This document contains no calculations or measurements, only machine-learned estimates of what each named method would give. Some random noise has been added.

For a film of Au(111) on monoclinic tungsten trioxide-type WO3(001) with 6.5 F atoms per square nanometre at the interface (remark: not checked against measurements), ML-estimated r2SCAN gives the work of adhesion (energy per area to part the interface into relaxed surfaces, leaving the impurity where the energy is lower) as about 0.5 J/m².
Property: interfacial dopant segregation energy; system: As at a site normally held by Si in the interfacial region of Ti5Sn3/Si(111) (remark: an idealized interface); ML-estimated r2SCAN value: -1.2 eV.
The ML-estimated HSE06 result for the interstitial binding energy (relative to the existing neutral cluster and a distant neutral interstitial, positive if bound) of the Co interstitial bound to a dopant-vacancy complex of composition BeV in Si is about 3.53 eV.
When Ag(111) on PdCoO2(01-12) (delafossite structure) with O at a coverage of 0.92 ML where the two meet (remark: this method has passed no lab check, and failed one on pairs that react) is treated with ML-estimated r2SCAN+rVV10, the work of adhesion (energy per area to part the interface into relaxed surfaces, leaving the impurity where the energy is lower) is 1.2 J/m².
